Inset: Mo5SiP2; ML-estimated elastic constant C11 = 440 GPa.
Re: ML-estimated compression modulus of Hf3Bi
It's 83 gigapascals.
Room-temperature ML-estimated band-gap energy of Nb2Ca3Se9: 1.76 eV
The ML-estimated forbidden gap of Na2Al2GeSe6 takes the value 2.7 eV.
SnAs2 is characterized by an ML-estimated highest optical phonon frequency of 214 cm-1.
Here we consider Cs5Li3O, which has an ML-estimated specific resistance of 52 μΩ cm.
Per our discussion, As2Au has an ML-estimated enthalpy of formation from the elements of 0.02 eV/atom.
entry: Rb3SnCl5 | ML-estimated static dielectric constant | 11